# Surrogate-model predictions for possibly hypothetical materials (not simulated directly)

KPrTe2(10-14) (R-3m) on copper aluminum diselenide (110) (I-42d) by ML-r2SCAN+rVV10 with HSE06 band edges (remark: 4f levels left out) -> electron barrier from the substrate into the film -0.5 eV
scandium nitride (100) (Fm-3m) on aluminum phosphide (110) (F-43m), fit 2 by ML-r2SCAN+rVV10 with HSE06 band edges -> electron barrier from the substrate into the film -1.1 eV
scandium(III) telluride (001) (Fddd) on mercuric fluoride (100) (Fm-3m) by ML-r2SCAN+rVV10 with HSE06 band edges -> electron barrier from the substrate into the film 0.6 eV
titanium disulfide (0001) (P-3m1) on zinc sulfide (110) (F-43m) by ML-r2SCAN+rVV10 with HSE06 band edges -> electron barrier from the substrate into the film -2.3 eV
scandium fluoride (100) (Pm-3m) on alumina(01-12) (R-3c) by ML-r2SCAN+rVV10 with HSE06 band edges -> electron barrier from the substrate into the film -1.9 eV
palladium(II) selenide (110) (P42/mbc) on boron nitride (110) (F-43m) by ML-r2SCAN+rVV10 with HSE06 band edges -> electron barrier from the substrate into the film -3.4 eV
lanthanum oxysulfide (01-11) (P-3m1) on calcium magnesium nitride (0001) (P-3m1) by ML-r2SCAN+rVV10 with HSE06 band edges -> electron barrier from the substrate into the film -1.2 eV
zirconia(100) (P42/nmc) on zinc thioaluminate (100) (Fd-3m) by ML-r2SCAN+rVV10 with HSE06 band edges -> electron barrier from the substrate into the film 0.8 eV
Ga2AsP(001) (P-4m2) [zincblende (100)] on barium titanate (100) (P4mm) by ML-r2SCAN+rVV10 with HSE06 band edges -> electron barrier from the substrate into the film 1.0 eV
carbon(110) (Fd-3m) on aluminum monosulfide (100) (Pnnm), fit 3 by ML-r2SCAN+rVV10 with HSE06 band edges -> electron barrier from the substrate into the film 2.9 eV
InGa3N4(010) (Cm) [wurtzite (11-20)] on copper aluminum oxide (10-10) (P63/mmc) by ML-r2SCAN+rVV10 with HSE06 band edges -> electron barrier from the substrate into the film -1.3 eV
RuGa2(010) (Fddd) on hafnium diselenide (0001) (P-3m1) by ML-r2SCAN+rVV10 with HSE06 band edges -> electron barrier from the substrate into the film 0.5 eV
RbErO2(0001) (R-3m) on barium titanate (100) (P4mm), fit 2 by ML-r2SCAN+rVV10 with HSE06 band edges (remark: 4f levels left out) -> electron barrier from the substrate into the film 4.3 eV
lanthanum oxyfluoride (100) (P4/nmm) on germanium selenide (001) (Pnma) by ML-r2SCAN+rVV10 with HSE06 band edges -> electron barrier from the substrate into the film 2.5 eV
Pna21 MgSiN2(010) on Pnma MoO3(100) by ML-r2SCAN+rVV10 with HSE06 band edges -> electron barrier from the substrate into the film 4.2 eV
P-4m2 AlGaAs2(001) [zincblende (100)] on Fm-3m ZrO2(111) by ML-r2SCAN+rVV10 with HSE06 band edges -> electron barrier from the substrate into the film 0.3 eV